Estimated by a model fitted to DFT

TbTe(100) on top of Ta4N5(001) by ML-estimated r2SCAN+rVV10 -> ideal work of separation (W_sep) 1.3 J/m^2
MgPd(100) on top of LaGa2(10-11) by ML-estimated r2SCAN+rVV10 -> ideal work of separation (W_sep) 2.72 J/m^2
I-4 Ni3P(110) on P4/mmm Ba2Nb5O9(001) by ML-estimated r2SCAN+rVV10 -> ideal work of separation (W_sep) 1.48 J/m^2
Ta4AlC3(0001) on top of RuO2(110) by ML-estimated r2SCAN+rVV10 -> ideal work of separation (W_sep) 4.61 J/m^2
Ta2N(0001) on top of FeGa3(111) by ML-estimated r2SCAN+rVV10 (remark: this method failed a lab check: work of separation) -> ideal work of separation (W_sep) 4.02 J/m^2
Ti(10-10) on top of Mo2C(111) by ML-estimated r2SCAN+rVV10 -> ideal work of separation (W_sep) 5.21 J/m^2
WB2(0001) on top of Ni(111) by ML-estimated r2SCAN+rVV10 -> ideal work of separation (W_sep) 5.44 J/m^2
Pm-3m LaCd(111) on I4/mmm In(001) by ML-estimated r2SCAN+rVV10 -> ideal work of separation (W_sep) 2.11 J/m^2
Sr2Ru3O10(10-1) on top of AlP(110) by ML-estimated r2SCAN+rVV10 (remark: this method failed a lab check: work of separation) -> ideal work of separation (W_sep) 2.79 J/m^2
MgSiN2(010) on top of Sr2Si(001) by ML-estimated r2SCAN+rVV10 -> ideal work of separation (W_sep) 1.12 J/m^2
Ti2GaN(0001) on top of LiAlSi(110) by ML-estimated r2SCAN+rVV10 (remark: this method failed a lab check: work of separation) -> ideal work of separation (W_sep) 3.17 J/m^2
Pt3Ge2(001) on top of TiAl(001) by ML-estimated r2SCAN+rVV10 -> ideal work of separation (W_sep) 4.4 J/m^2
ZrGe2(010) on top of Zr3Si(100) by ML-estimated r2SCAN+rVV10 -> ideal work of separation (W_sep) 3.69 J/m^2
I41md NbP(101) on Pm-3m NdCd(100) by ML-estimated r2SCAN+rVV10 -> ideal work of separation (W_sep) 3.35 J/m^2
Ti2GaC(0001) on top of Ti(10-10) by ML-estimated r2SCAN+rVV10 -> ideal work of separation (W_sep) 4.19 J/m^2
cubic TaN(100) on top of In(110) by ML-estimated r2SCAN+rVV10 -> ideal work of separation (W_sep) 1.23 J/m^2
V2AlC(0001) on top of SrS(100) by ML-estimated r2SCAN+rVV10 (remark: this method failed a lab check: work of separation) -> ideal work of separation (W_sep) 1.31 J/m^2
Mg(10-11) on top of ZrTe(11-20) by ML-estimated r2SCAN+rVV10 -> ideal work of separation (W_sep) 1.17 J/m^2
hexagonal ZnS(10-10) [4H polytype] on top of MgH2(110) by ML-estimated r2SCAN+rVV10 -> ideal work of separation (W_sep) 0.59 J/m^2
YGe3(001) on top of Rb2Se3(110) by ML-estimated r2SCAN+rVV10 (remark: this method failed a lab check: work of separation) -> ideal work of separation (W_sep) 0.79 J/m^2
TaB(010) on top of BaTe(100) by ML-estimated r2SCAN+rVV10 (remark: this method failed a lab check: work of separation) -> ideal work of separation (W_sep) 1.48 J/m^2
RbHoS2(0001) on top of K2PtCl4(001) by ML-estimated r2SCAN+rVV10 -> ideal work of separation (W_sep) 0.67 J/m^2
P4/nmm Ta2Se(001) on Cmcm BaPd(010) by ML-estimated r2SCAN+rVV10 -> ideal work of separation (W_sep) 0.78 J/m^2
Zr3AlN(001) on top of LaYO3(100) by ML-estimated r2SCAN+rVV10 (remark: this method failed a lab check: work of separation) -> ideal work of separation (W_sep) 1.92 J/m^2